Machine-learning estimates, not calculations

compound & symmetry & system & method & remark & result \\
\hline
disilicon dinitride oxide & Cmc2$_{1}$ & oxygen-on-nitrogen antisite defect neighboring silicon-site manganese & ML-predicted HSE06 & shallow levels aren't counted & transition level above valence band (+1/0) 1.38 eV \\
alpha-Al2O3 & R-3c & Al on O's site next to interstitial O & ML-predicted HSE06 & shallow levels aren't counted & transition level above valence band (+5/+4) 1.43 eV \\
gallium arsenide & - & interstitial lithium atom neighboring gallium-site manganese & ML-estimated HSE06 & shallow levels aren't counted & transition level above valence band (+1/0) 0.07 eV \\
CuAu-I ordered GaInAs$_{2}$ & - & indium self-interstitial neighboring gallium-site tungsten, compositionally ordered alloy & ML-estimated HSE06 & shallow levels aren't counted & transition level above valence band (+2/+1) 0.44 eV \\